Approximate values from a learned model.

Crystal; Symmetry; System; Theory; Remark; Defect formation energy E^f for a mid-gap Fermi level [eV]
Y2O3; C2/m; F on O's site, in the growth that favours it most; ML-r2SCAN with HSE06 band edges; further charges may be stable; -1.5
CaGa3LaS7; No. 4; Mg at the Ga position, Δμ at the growth limit of lowest defect ΔHf; ML-r2SCAN with HSE06 band edges; further charges may be stable; 0.6